Properties predicted by machine learning for real and hypothetical materials.

ML-HSE06 gives orthorhombic Ba4NF5 in Immm, No. 71 a high-frequency dielectric constant of 2.92.

ML-r2SCAN+U+rVV10 predicts that tetragonal Cs2USBr5 in I4mm, No. 107 (remark: without LO-TO splitting) has a highest-frequency Γ mode without LO–TO splitting of 328 cm-1.

ML-r²SCAN gives hexagonal cobalt vanadium sulfide (CoV4S8) in P6_3/mmc, No. 194 a predicted bandgap of 0.00 eV.

ML-r2SCANh predicts that a neutral S vacancy in Cu2MgRh4S8 in R-3m (S-rich) has a ΔEf of 2.62 eV.

ML-r2SCAN+rVV10 predicts that I41md NbAs(001) on Pnma SrY2O4(001) (remark: this method failed a lab check) has a W_sep of 1.87 J/m^2.

ML-r²SCAN predicts that CaPt2Ga5 in Immm has a ΔHf of -0.68 eV/atom.

an ML model of the study of a defect (r2SCAN, against HSE06's band edges) predicts that H_i in orthorhombic barium titanium oxide (Ba4Ti3O10) in Fmm2, No. 42 (remark: further charges may be stable) has a defect formation energy E_f (EF at midgap, most favorable chemical potentials) of 0.36 eV.

ML-r2SCAN+rVV10 predicts that the GST124(0001)/nickel monosilicide (011) interface, fit 3 (remark: this method failed a lab check) has a W_sep of 0.94 J/m^2.